Estimates for ideal, clean interfaces

- P6/mmm YGa2(10-11) on Fm-3m BaF2(111): ML-predicted r2SCAN+rVV10 (remark: this method failed a lab check: work of separation) work of separation 0.77 J/m²
- K<sub>3</sub>P(10-10) covered by Ba<sub>5</sub>Ta<sub>4</sub>O<sub>15</sub>(0001): ML-predicted r2SCAN+rVV10 work of separation 1 J/m²
- LaGaO<sub>3</sub>(001) covered by RuO<sub>2</sub>(100): ML-predicted r2SCAN+rVV10 (remark: this method failed a lab check: work of separation) work of separation 2.39 J/m²
- PtTe(0001) covered by ThIr<sub>5</sub>(10-10): ML-predicted r2SCAN+rVV10 work of separation 2.38 J/m²
- Pm-3m SmRh(110) on C2/m BaBiO3(10-1): ML-predicted r2SCAN+rVV10 (remark: this method failed a lab check: work of separation) work of separation 3.4 J/m²
- P21/m Pt6Si5(001) on P63/mmc MoTe2(0001): ML-predicted r2SCAN+rVV10 (remark: this method failed a lab check: work of separation) work of separation 1.25 J/m²
- LiCl(100) covered by Ti<sub>3</sub>AlC<sub>2</sub>(0001): ML-predicted r2SCAN+rVV10 (remark: this method failed a lab check: work of separation) work of separation 0.78 J/m²
- TiAl(001) covered by LaMg<sub>3</sub>(110): ML-predicted r2SCAN+rVV10 work of separation 2.68 J/m²
- LaCd(110) covered by bcc W(110): ML-predicted r2SCAN+rVV10 work of separation 3 J/m²
- K<sub>2</sub>PdCl<sub>4</sub>(001) covered by Zn(0001): ML-predicted r2SCAN+rVV10 (remark: this method failed a lab check: work of separation) work of separation 0.27 J/m²
- Ca<sub>2</sub>PI(0001) covered by YVO<sub>4</sub>(100): ML-predicted r2SCAN+rVV10 work of separation 0.22 J/m²
- P6/mmm SrAg5(0001) on P-3m1 MgBr2(0001): ML-predicted r2SCAN+rVV10 (remark: this method failed a lab check: work of separation) work of separation 0.31 J/m²
- Ca(111) covered by Al(111): ML-predicted r2SCAN+rVV10 work of separation 1.62 J/m²
- PbSe(111) covered by Hf<sub>5</sub>Si<sub>3</sub>(10-11): ML-predicted r2SCAN+rVV10 (remark: this method failed a lab check: work of separation) work of separation 1.97 J/m²
- GaAs(111)A covered by Sb<sub>2</sub>TeSe<sub>2</sub>(0001): ML-predicted r2SCAN+rVV10 work of separation 0.35 J/m²
- Ag<sub>2</sub>BaS<sub>2</sub>(10-11) covered by NiAl(110): ML-predicted r2SCAN+rVV10 (remark: this method failed a lab check: work of separation) work of separation 1.02 J/m²
- I4/mcm Co2B(101) on Pm-3m YbPd(110): ML-predicted r2SCAN+rVV10 work of separation 2.87 J/m²
- Fm-3m Ac(100) on Fm-3m Al(100): ML-predicted r2SCAN+rVV10 work of separation 2.07 J/m²
- Pt<sub>2</sub>Si(100) covered by Os(10-10): ML-predicted r2SCAN+rVV10 work of separation 4.33 J/m²
- V(110)–ZrN(001) (rock salt structure) interface: ML-predicted r2SCAN+rVV10 (remark: this method has passed no lab check, and failed one on pairs that react) work of separation 3.3 J/m²
- Sn(100)–Zr-terminated SrZrO<sub>3</sub>(010) (orthorhombic perovskite structure) interface: ML-predicted r2SCAN+rVV10 (remark: this method failed a lab check: a work of adhesion's change between two substrates) work of separation 0.69 J/m²
- Ba(110) on Mo2N(101) (anti-anatase structure): ML-predicted r2SCAN+rVV10 (remark: this method has passed no lab check, and failed one on pairs that react) work of separation 2.37 J/m²
- YNi<sub>2</sub>(111) covered by Zr<sub>3</sub>AlN(001): ML-predicted r2SCAN+rVV10 work of separation 2.86 J/m²
- KDyS<sub>2</sub>(10-11) covered by Sb<sub>2</sub>Te(0001): ML-predicted r2SCAN+rVV10 (remark: this method failed a lab check: work of separation) work of separation 0.27 J/m²
- Re(0001)–LiCl(001) (rock salt structure) interface: ML-predicted r2SCAN+rVV10 (remark: this method failed a lab check: a work of adhesion's change between two substrates) work of separation 0.34 J/m²
- P-3m1 SiTe2(10-10) on P-62m TaN(10-10): ML-predicted r2SCAN+rVV10 work of separation 2.28 J/m²
- ZrGe(110) covered by PtSe<sub>2</sub>(0001): ML-predicted r2SCAN+rVV10 work of separation 0.9 J/m²
- MoSe<sub>2</sub>(0001) covered by Co<sub>2</sub>AlSi<sub>2</sub>(0001): ML-predicted r2SCAN+rVV10 (remark: this method failed a lab check: work of separation) work of separation 0.38 J/m²
- MgAu(110) covered by YNi<sub>2</sub>(110): ML-predicted r2SCAN+rVV10 work of separation 2.61 J/m²
- LaMg<sub>3</sub>(111) covered by MoP(10-10): ML-predicted r2SCAN+rVV10 work of separation 2.95 J/m²
- TaSi<sub>2</sub>(10-11) covered by ErMg(100): ML-predicted r2SCAN+rVV10 work of separation 3.32 J/m²
- LiO(10-10) covered by SrSn(001): ML-predicted r2SCAN+rVV10 (remark: this method failed a lab check: work of separation) work of separation 0.7 J/m²